Co₅Sb₂Mg₆ (P6̄m2, no. 187)
functional: ML-r²SCAN
maximum local magnetic moment: 1.70 Bohr magnetons

CaC12 (P6/mmm)
functional: ML-r²SCAN
C13: 13 GPa

Ca2Zn5Cu6SiPt5Au3 (P3)
functional: ML-r²SCAN
spin-orbit-corrected formation energy per atom: -0.41 eV/atom

fcc aluminum (100) contact to rhombohedral IGZO (112̄0)
functional: ML-r2SCAN+rVV10 with HSE06 band edges
remark: this method failed a lab check
Schottky barrier Φ_p: 3.23 eV

BaInMg₂O₈ (C2/m, no. 12)
functional: ML-r2SCAN+U
effective hole mass for density of states calculations: 5.2 m_e

ScHfS₂ (I4₁/amd, no. 141)
functional: ML-r²SCAN
ρλ product along the best axis: 8.5 ×10⁻¹⁶ Ω m²

SrCoMnN₂ (Cmcm, no. 63)
functional: ML-r²SCAN
imaginary part of the interband dielectric function at 1.5 eV: 12.5

Cs₈Y₉Ti₂Ru₁₅O₄₄ (I4̄3m, no. 217)
functional: ML-r²SCAN
phonon free energy F_ph(200 K): 45.0 meV atom⁻¹

Y₆WO₁₂ (R3̄, no. 148)
functional: ML-r²SCAN
highest longitudinal-optic (LO) polar mode frequency: 738 1/cm

Na₃Ca₃CoP₄ (P6₃mc, no. 186)
functional: ML-r²SCAN
largest piezoelectric shear constant d: 6.2 pC/N

Fr₃SbTe₃ (P2₁3, no. 198)
functional: ML-r2SCAN+rVV10 and r2SCAN
longitudinal d_max: 3.1 pC/N

CaCu₂ (Fd3̄m, no. 227)
functional: ML-r²SCAN
reflectance at the local minimum of the reflection spectrum: 48.6 %